# Surrogate-model predictions for materials that may not exist

AsSnO<sub>2</sub>F (Ima2, No. 46), (001)-oriented surface by ML-r²SCAN -> surface formation energy 0.16 J m⁻²
Li3YMn2Zr2N6 (Cm, #8), (112) slab by ML-r²SCAN -> surface formation energy 1.25 J m⁻²
InAlSnO5 (Pnma), (121) surface by ML-r²SCAN -> surface formation energy 1.15 J m⁻²
KRu(CP)<sub>3</sub> (Fm-3m, No. 225), (311)-oriented surface by ML-r2SCAN+rVV10 -> surface formation energy 1.04 J m⁻²